All values below are estimates from a machine-learned model of what the named method would give, not calculations or measurements. Some random noise has been added.

The binding energy (drop in energy from two distant neutral defects to one neutral pair) for P on the As sublattice in the first coordination shell of an interstitial W atom in InGaAs2 (P-4m2), according to estimated HSE06, is 0.32 eV.
The estimated r2SCAN result for the relaxed adhesion energy (work per area to split the interface, minimized over which surface keeps the impurity) of a layer of Cu(111) on a substrate of molybdenum disilicide-type WSi2(001) with 8.5 atoms/nm² of Si sandwiched between them (remark: not checked against measurements) is 2.2 J/m².
Applied to the nearest-neighbour pair of one Nb atom in an interstitial position and the Ga_Si substitutional defect in SiGe, ordered as zinc blende (the real alloy is random), estimated HSE06 gives the neutral-state binding energy as about 1.30 eV.
The estimated HSE06 result for the binding energy (energy released when two neutral defects form a neutral pair) of Ga at a site normally held by Ti directly beside the Hf interstitial in SrTiO3 (I4/mcm) is 3.75 eV.
Estimated r2SCAN+rVV10 relaxed work of separation (impurity left on the energetically preferred surface) for the interface between Ni(001) and zinc blende-type SiC(110) containing Mg at 3/4 monolayer coverage (remark: this method failed its lab check): 2.5 J/m2.
The value we adopt for the estimated r2SCAN segregation energy per atom (most stable interface position minus a position inside the semiconductor) of Pt7Cu (relaxed from COD 9017665) on Si(110) with a substitutional Bi atom at the interface (remark: an idealized interface) is -0.83 eV.
For a single P atom replacing Ge at the interface that Ge(001) forms with Ga (α-gallium) (remark: an idealized interface), the segregation energy at the estimated r2SCAN level of theory is -1.5 eV.
At the estimated r2SCAN level, the segregation energy (negative when the best interface site is more stable than a site inside the semiconductor) for a single Li interstitial at the buried interface of ZrNi3-covered Si(001) (remark: an idealized interface) is -0.62 eV.
